Estimated by a model fitted to DFT

| crystal | system | theory | result |
|---|---|---|---|
| bixbyite In2O3 | vacancy left by a missing O atom and Mo on the In sublattice on neighbouring sites | ML-HSE06 | association energy for Mo_In(+1) + v_O(+2) → Mo_In–v_O(+3) -0.58 eV |
| bixbyite Sc2O3 | chromium atom at an interstitial site paired with a manganese atom at an interstitial site | ML-predicted HSE06 | reaction energy gain for Cr_i(+3) + Mn_i(+4) → Cr_i–Mn_i(+7) -2.22 eV |
| 4H-SiC | interstitial Na next to interstitial O | ML-HSE06 | energy gain upon Na_i(+1) + O_i(0) → Na_i–O_i(+1) 0.73 eV |
| m-HfO2 | Ca replacing a Hf atom beside B on the Hf site | ML-estimated HSE06 | energy lowering upon pairing, B_Hf(0) + Ca_Hf(0) → B_Hf–Ca_Hf(0) 1.54 eV |
| wurtzite ZnO | nearest-neighbor pair of a cobalt atom at an interstitial site and lanthanum in place of one zinc atom | surrogate HSE06 | pair binding energy for a Fermi level at the conduction band's bottom -0.5 eV |
| silicon | S on Si's site next to interstitial Co | ML-estimated HSE06 | association energy for S_Si(0) + Co_i(+1) → S_Si–Co_i(+1) 0.9 eV |
| θ-Al2O3 | Li_Al-Co_i complex | ML-estimated HSE06 | defect-pair binding energy for Li_Al(-2) + Co_i(+2) → Li_Al–Co_i(0) 3.1 eV |
| beta-Si3N4 | Zn on Si's site next to interstitial O | ML-HSE06 | binding energy of the +1 complex 0.99 eV |